Values estimated by a neural network for real and hypothetical materials (not simulated directly)

When Ta3Ti on amorphous ZrO2 is calculated with ML-r²SCAN (remark: a learned potential made the glass), the unrelaxed interfacial separation energy per unit area is 4.03 J/m².
When the crystalline W₃IrN₄–a-HfO₂ interface, with 2 O/nm² at the interface is calculated with ML-r²SCAN (remark: a learned potential made the glass), the unrelaxed interfacial separation energy per unit area is 2.39 J/m².
We ran ML-r²SCAN on the largely disordered Zr₃Zn–a-HfO₂ interface, with 7 O/nm² at the interface (remark: a learned potential made the glass) and found that its unrelaxed interfacial separation energy per unit area is 3.45 J/m².
When SrW on amorphous HfSiO4 is calculated with ML-r²SCAN (remark: a learned potential made the glass), the unrelaxed interfacial separation energy per unit area is 2.32 J/m².
We ran ML-r²SCAN on the crystalline Hf₃ZrC₄–a-HfSiO₄ interface (remark: a learned potential made the glass) and found that its unrelaxed interfacial separation energy per unit area is 1.25 J/m².
We ran ML-r²SCAN on crystalline NbVC2 on amorphous Al2O3 (remark: a learned potential made the glass) and found that its unrelaxed interfacial separation energy per unit area is 1.02 J/m².
When the La₃Ru–a-HfSiO₄ interface is calculated with ML-r²SCAN (remark: a learned potential made the glass), the unrelaxed interfacial separation energy per unit area is 2.47 J/m².
When the crystalline Ti₃NbC₄–a-ZrO₂ interface, with 4.5 O/nm² at the interface is calculated with ML-r²SCAN (remark: a learned potential made the glass), the unrelaxed interfacial separation energy per unit area is 3.94 J/m².
We ran ML-r²SCAN on the largely disordered IrAu–a-Al₂O₃ interface, with 4.5 O/nm² at the interface (remark: a learned potential made the glass) and found that its unrelaxed interfacial separation energy per unit area is 1.83 J/m².
When AuRu on amorphous ZrO2 is calculated with ML-r²SCAN (remark: a learned potential made the glass), the unrelaxed interfacial separation energy per unit area is 0.64 J/m².
We ran ML-r²SCAN on the Ti₃Co–a-ZrO₂ interface (remark: a learned potential made the glass) and found that its unrelaxed interfacial separation energy per unit area is 4.21 J/m².
We ran ML-r²SCAN on the crystalline Ir₃Au–a-Al₂O₃ interface (remark: a learned potential made the glass) and found that its unrelaxed interfacial separation energy per unit area is 1.06 J/m².
We ran ML-r²SCAN on Ir3Nb on amorphous Al2O3 (remark: a learned potential made the glass) and found that its unrelaxed interfacial separation energy per unit area is 2.03 J/m².
When the crystalline molybdenum monocarbide–a-SiO₂ interface is calculated with ML-r²SCAN (remark: a learned potential made the glass), the unrelaxed interfacial separation energy per unit area is 0.72 J/m².
When the crystalline Ru₃Pd–a-HfO₂ interface, with 2 O/nm² at the interface is calculated with ML-r²SCAN (remark: a learned potential made the glass), the unrelaxed interfacial separation energy per unit area is 1.69 J/m².
We ran ML-r²SCAN on crystalline Ru3Pd on amorphous HfO2 with 4.5 O/nm² between them (remark: a learned potential made the glass) and found that its unrelaxed interfacial separation energy per unit area is 1.81 J/m².